According to ML-r2SCAN+rVV10 with HSE06 band edges, cubic PtP2(110) with a pyrochlore Bi2Ru2O7(110) overlayer (remark: this method failed a lab check) has an electron Schottky barrier of 0.94 eV.
According to ML-r2SCAN+rVV10 with HSE06 band edges, tetragonal TlInTe2(100) with a face-centered cubic Pd(111) overlayer, lattice match 3 (remark: this method failed a lab check) has an electron Schottky barrier of 0.25 eV.
At the ML-r2SCAN+rVV10 with HSE06 band edges level, P63/mmc Hf3Al3C5(0001) on Pnma YCuS2(100) (remark: this method failed a lab check) shows an electron Schottky barrier of 0.73 eV.
At the ML-r2SCAN+rVV10 with HSE06 band edges level, trigonal Sm2O2S(01-11) with a rhombohedral Bi4Se3(0001) overlayer (remark: this method failed a lab check; 4f levels left out) shows an electron Schottky barrier of 2.34 eV.
At the ML-r2SCAN+rVV10 with HSE06 band edges level, Pm-3m PrMg(111) on P4/nmm LaCuOSe(100) (remark: this method failed a lab check; 4f levels left out) shows an electron Schottky barrier of 0.89 eV.
At the ML-r2SCAN+rVV10 with HSE06 band edges level, orthorhombic AlInN2(100) [wurtzite (11-20)] with a cubic ScPt(111) overlayer (remark: this method failed a lab check) shows an electron Schottky barrier of 0.71 eV.
According to ML-r2SCAN+rVV10 with HSE06 band edges, P63/mmc C(0001) on Pa-3 MgSe2(100) (remark: this method failed a lab check) has an electron Schottky barrier of 1.11 eV.
According to ML-r2SCAN+rVV10 with HSE06 band edges, rhombohedral Sb2Te3(0001) with a B1 LaBi(100) overlayer (remark: this method failed a lab check) has an electron Schottky barrier of -0.29 eV.
According to ML-r2SCAN+rVV10 with HSE06 band edges, Fm-3m Pd(100) on P212121 Ag2SiO3(001) (remark: this method failed a lab check) has an electron Schottky barrier of 0.79 eV.
At the ML-r2SCAN+rVV10 with HSE06 band edges level, Pm-3m Ti3InN(100) on Pnma TcP3(100) (remark: this method failed a lab check) shows an electron Schottky barrier of 0.25 eV.
At the ML-r2SCAN+rVV10 with HSE06 band edges level, cubic CsBr(100) with a hexagonal Zr(10-11) overlayer (remark: this method failed a lab check) shows an electron Schottky barrier of 1.28 eV.
According to ML-r2SCAN+rVV10 with HSE06 band edges, cubic SrTe(100) with a cubic SrHg(100) overlayer, lattice match 2 (remark: this method failed a lab check) has an electron Schottky barrier of 0.56 eV.
At the ML-r2SCAN+rVV10 with HSE06 band edges level, tetragonal Bi2O2Se(103) with a L12 Ni3Si(110) overlayer (remark: this method failed a lab check) shows an electron Schottky barrier of -0.35 eV.
At the ML-r2SCAN+rVV10 with HSE06 band edges level, R-3m PtCoO2(01-12) on Pmc21 AlGaN2(010) [wurtzite (10-10)] (remark: this method failed a lab check) shows an electron Schottky barrier of 2.36 eV.
At the ML-r2SCAN+rVV10 with HSE06 band edges level, half-Heusler YNiSb(110) with a bct In(001) overlayer, lattice match 2 (remark: this method failed a lab check) shows an electron Schottky barrier of 0.13 eV.
At the ML-r2SCAN+rVV10 with HSE06 band edges level, tetragonal AlInP2(100) [zincblende (110)] with a tetragonal NbRu(111) overlayer (remark: this method failed a lab check) shows an electron Schottky barrier of 0.99 eV.
At the ML-r2SCAN+rVV10 with HSE06 band edges level, cubic In2O3(110) with a Mn5Si3-type Y5Si3(10-10) overlayer (remark: this method failed a lab check) shows an electron Schottky barrier of -0.50 eV.
According to ML-r2SCAN+rVV10 with HSE06 band edges, tetragonal BaWO4(001) with a hexagonal Re(10-10) overlayer (remark: this method failed a lab check) has an electron Schottky barrier of 1.62 eV.
According to ML-r2SCAN+rVV10 with HSE06 band edges, Fd-3m YNi2(100) on Pnma CsPbBr3(010) (remark: this method failed a lab check) has an electron Schottky barrier of 0.70 eV.
At the ML-r2SCAN+rVV10 with HSE06 band edges level, Pnnm Pd2B(101) on P41212 TeO2(101) (remark: this method failed a lab check) shows an electron Schottky barrier of 1.80 eV.
At the ML-r2SCAN+rVV10 with HSE06 band edges level, Pm-3m AuZn(110) on Pm-3m RbHgF3(110) (remark: this method failed a lab check) shows an electron Schottky barrier of 0.28 eV.
At the ML-r2SCAN+rVV10 with HSE06 band edges level, P6222 NbGe2(0001) on Fd-3m Mg2GeO4(111) (remark: this method failed a lab check) shows an electron Schottky barrier of 1.54 eV.
According to ML-r2SCAN+rVV10 with HSE06 band edges, rhombohedral CuInO2(11-20) with a cubic MgAu(111) overlayer (remark: this method failed a lab check) has an electron Schottky barrier of 0.20 eV.
At the ML-r2SCAN+rVV10 with HSE06 band edges level, cubic ZnGa2O4(100) with a cubic TiC(100) overlayer (remark: this method failed a lab check) shows an electron Schottky barrier of 0.92 eV.
At the ML-r2SCAN+rVV10 with HSE06 band edges level, monoclinic Cu2GeS3(010) with an orthorhombic YGe3(010) overlayer (remark: this method failed a lab check) shows an electron Schottky barrier of 0.38 eV.
At the ML-r2SCAN+rVV10 with HSE06 band edges level, rhombohedral KLaO2(10-14) with a cubic YPt3(100) overlayer (remark: this method failed a lab check) shows an electron Schottky barrier of 2.05 eV.
According to ML-r2SCAN+rVV10 with HSE06 band edges, I4/mmm WSi2(001) on P41212 SiO2(101) (remark: this method failed a lab check) has an electron Schottky barrier of 2.99 eV.
According to ML-r2SCAN+rVV10 with HSE06 band edges, P6/mmm TaB2(10-12) on P63/mmc WS2(0001) (remark: this method failed a lab check) has an electron Schottky barrier of 0.52 eV.
At the ML-r2SCAN+rVV10 with HSE06 band edges level, P63/mmc La(0001) on Cmc21 Si2N2O(110) (remark: this method failed a lab check) shows an electron Schottky barrier of 3.08 eV.
At the ML-r2SCAN+rVV10 with HSE06 band edges level, Pnma Ni2Si(001) on F-43m BN(110) (remark: this method failed a lab check) shows an electron Schottky barrier of 3.02 eV.
According to ML-r2SCAN+rVV10 with HSE06 band edges, Im-3m Nb(110) on Cmcm CsCuO(110) (remark: this method failed a lab check) has an electron Schottky barrier of 1.59 eV.
According to ML-r2SCAN+rVV10 with HSE06 band edges, hexagonal CaAgP(0001) with an orthorhombic Nb2B3(010) overlayer (remark: this method failed a lab check) has an electron Schottky barrier of 0.02 eV.